Estimated by a model fitted to DFT

crystal, method, remark, work of separation [J/m²]
Au(111) on NiGe(210) (MnP structure), surrogate r2SCAN+rVV10, "this method has passed no lab check, and failed one on pairs that react", 2.1
cubic K2O (110)/monoclinic ZrS3 (001) interface, surrogate r2SCAN+rVV10, -, 0.5
tetragonal InGaP2 (100) [zincblende (110)]/cubic KMnF3 (111) interface, surrogate r2SCAN+rVV10, -, 0.8
hexagonal VB2 (10-12)/MoSi2-type TaNi2 (001) interface, surrogate r2SCAN+rVV10, -, 5.3